Q: What does ML-DD-RSH-CAM with spin-orbit coupling give for Cu2MgSiTe3S (Cm, #8)?
A: The estimated band gap is 1.85 eV.

Task: estimate the ML-HSE06 on a learned potential's paths result for O migration by the vacancy mechanism in CrGeMoO6 (C2/m) (charge: -2, path: the easiest).
Answer: migration barrier 1.19 eV